# Neural-network predictions for known or invented materials (not simulated directly)

[ML-HSE06] orthorhombic Li₂O₆TeTi (space group Pnn2), N-for-O substitution (remark: further charges may be stable): transition level ε(1+/0) measured from the VBM = 1.4 eV
[ML-r2SCAN with HSE06 band edges] monoclinic STeZn₂ (space group Cm), Al-for-Zn substitution (remark: further charges may be stable): transition level ε(1+/0) measured from the VBM = 2.1 eV